Output of a DFT surrogate for possibly hypothetical materials.

With ML-r2SCAN, we obtain for orthorhombic Na2PtSe2 [Cmc21, orthorhombic] a largest piezoelectric energy harvesting (PEH) figure of merit of 0.2 GPa.
With ML-r²SCAN+rVV10 and r²SCAN, we obtain for AgInGeS4 [I-4] a largest piezoelectric energy harvesting (PEH) figure of merit of 1.4 GPa.
With ML-r²SCAN and HSE06, we obtain for orthorhombic Gd3O6Sc [Cmc21, orthorhombic] a largest piezoelectric energy harvesting (PEH) figure of merit of 2.0 GPa.
Calculations on tetragonal MgMn2S4Si [I-42m, tetragonal] with ML-r2SCAN yield a largest piezoelectric energy harvesting (PEH) figure of merit of 1.8 GPa.
With ML-r²SCAN and HSE06, we obtain for trigonal MgO6RuV [P312, trigonal] a largest piezoelectric energy harvesting (PEH) figure of merit of 2.6 GPa.
Calculations on cubic H2Hg3Te2 [I213, cubic] with ML-r²SCAN+rVV10 and r²SCAN yield a largest piezoelectric energy harvesting (PEH) figure of merit of 0.2 GPa.
With ML-r²SCAN+rVV10 and r²SCAN, we obtain for Sc2TeS2 [R3m] a largest piezoelectric energy harvesting (PEH) figure of merit of 0.6 GPa.
Calculations on tetragonal NbO4Ta [I41md, tetragonal] with ML-PBEsol+U yield a largest piezoelectric energy harvesting (PEH) figure of merit of 1.4 GPa.